Output of a DFT surrogate for real and hypothetical materials (not first-principles results)

formula & space group & theory & modulus of rigidity [GPa] \\
\hline
AuCa4Sb3 & P2_12_12_1, no. 19 & ML-r2SCAN meta-GGA & 24.2 \\
La9TeP7 & C2/m & ML-r2SCAN meta-GGA & 40.5 \\
Hf5N6Zr & P-3m1, no. 164 & ML-DFT-LDA & 175 \\
Ca3Ir6O19Rb & R3, no. 146 & ML-r2SCAN meta-GGA & 49 \\
Th2Mo3CSe3I4 & P31m & ML-DFT (PBEsol) & 13.6 \\
Bi2C3HfTi & R-3m, no. 166 & ML-r2SCAN+rVV10 & 41.4 \\
Ba3BiSb2Sc & C2/m, no. 12 & ML-r2SCAN meta-GGA & 12.0 \\
AsGeP2Sn2 & Fmm2, no. 42 & ML-r2SCAN meta-GGA & 39.0 \\
Ti5Cu8Zn3 & Pm-3m & ML-r2SCAN meta-GGA & 49.1 \\
As3Hf3HgMg2P3 & Cm, no. 8 & ML-r2SCAN meta-GGA & 44.3 \\
Mg(BF4)F & P21/c & ML-r2SCAN+U & 26.5 \\
AcGe3Pt & I4/mmm, no. 139 & ML-r2SCAN+rVV10 & 52 \\